These calculated values have been blurred a little, so none is exact

With approximate HSE06, we obtain for a complex of Zn substituting for Ga and a missing Ga atom in zinc-blende GaSb (remark: the host may rearrange around Zn_Ga–v_Ga(0)) an equilibrium binding energy at the valence band's top of 0.42 eV.
With approximate HSE06, we obtain for zirconium at a silicon site in beta-Si3N4 a depth of the 0/-1 level below the CBM of 1.52 eV.
Calculations on the 1NN complex of a single Ca atom replacing Zr with the Ca-on-Zr substitution in monoclinic ZrO2 [P21/c] with approximate HSE06 (remark: the host may rearrange around Ca_Zr–Ca_Zr(-2); the host may rearrange around Ca_Zr(0)) yield a binding energy of the complex formed via Ca_Zr(-2) + Ca_Zr(0) → Ca_Zr–Ca_Zr(-2) of 0.71 eV.
With approximate HSE06, we obtain for a vacancy on the O site beside Al at a Sc site in cubic Sc2O3 [Ia-3] a binding energy (positive if they attract) (Al_Sc(0) + v_O(-1) → Al_Sc–v_O(-1)) of -0.4 eV.
Calculations on an extra, interstitial H atom beside a Sn atom occupying a Ge site in zinc-blende SiGe (an ordered alloy) with approximate HSE06 (remark: Sn_Ge–H_i(+1) can rearrange into a lower defect; Sn_Ge(0) can rearrange into a lower defect) yield a binding energy associated with Sn_Ge(0) + H_i(+1) → Sn_Ge–H_i(+1) of 0.1 eV.
Calculations on a vacancy of Si next to interstitial H in 3C-SiC with approximate HSE06 (remark: v_Si–H_i can rearrange into a lower defect; v_Si can rearrange into a lower defect) yield a binding energy (positive if they attract) (v_Si(0) + H_i(-1) → v_Si–H_i(-1)) of 4.52 eV.
With approximate HSE06, we obtain for Nb on the Mo sublattice adjacent to interstitial H in 2H-MoS2 a binding energy evaluated at the valence band's top of 0.8 eV.
With approximate HSE06, we obtain for a single Y atom replacing Zr as a nearest neighbour of substitutional Ta on the Hf site in Hf0.5Zr0.5O2 in hafnia's polar orthorhombic form, with Hf and Zr in alternate (001) planes a neutral binding energy of 4.37 eV.
Calculations on W substituting for Hf paired with a V_Hf vacancy in monoclinic HfO2 with approximate HSE06 (remark: W_Hf–v_Hf(+2) can rearrange into a lower defect; the host may rearrange around W_Hf–v_Hf(+2); a lower state of W_Hf–v_Hf(+2) may be missing; W_Hf–v_Hf can rearrange into a lower defect; the host may rearrange around v_Hf(0)) yield a binding energy (attraction positive) for W_Hf(+2) + v_Hf(0) → W_Hf–v_Hf(+2) of -0.53 eV.
With approximate HSE06, we obtain for N on O's site next to Y on Al's site in α-Al2O3 an energy gain upon N_O(0) + Y_Al(0) → N_O–Y_Al(0) of -0.31 eV.
Calculations on Zn on the Si site next to a H_i interstitial in silicon with approximate HSE06 yield a 0/-1 thermodynamic level (from VBM) of -0.04 eV.
Calculations on Mg on Ga's site next to a vacancy of Ga in wurtzite GaN with approximate HSE06 (remark: the host may rearrange around Mg_Ga–v_Ga(0); Mg_Ga–v_Ga can rearrange into a lower defect) yield a ε(0/-1) − E_V of 1.41 eV.